Properties predicted by machine learning for real and hypothetical materials

ML-r2SCAN+rVV10 with HSE06 band edges predicts that Fm-3m SrTe(100) on Fm-3m Rb2O(110), fit 2 has a valence offset (film less substrate) of 0.42 eV.
ML-r2SCAN+rVV10 with HSE06 band edges gives P63/mmc MgMoN2(0001) on Fm-3m BaSe(100) a valence offset (film less substrate) of 2.61 eV.
ML-r2SCAN+rVV10 with HSE06 band edges predicts that a film of SrWO4(112) [I41/a] on MgB7(011) [Imma] has a valence offset (film less substrate) of -3.82 eV.
ML-r2SCAN+rVV10 with HSE06 band edges predicts that a film of TlAgTe(001) [Pnma] on CaCO3(0001) [R-3c] has a valence offset (film less substrate) of 2.87 eV.
ML-r2SCAN+rVV10 with HSE06 band edges predicts that Imma BaPbO3(121) on R-3m RbLaO2(10-14) has a valence offset (film less substrate) of -0.40 eV.
ML-r2SCAN+rVV10 with HSE06 band edges gives a film of SrO(100) [Fm-3m] on MgSe(100) [Fm-3m] a valence offset (film less substrate) of -1.50 eV.
ML-r2SCAN+rVV10 with HSE06 band edges gives a film of HfO2(101) [P42/nmc] on GaN(110) [F-43m] a valence offset (film less substrate) of -1.65 eV.
ML-r2SCAN+rVV10 with HSE06 band edges gives a film of Na2HgO2(001) [I4/mmm] on BaO(100) [Fm-3m] a valence offset (film less substrate) of -0.76 eV.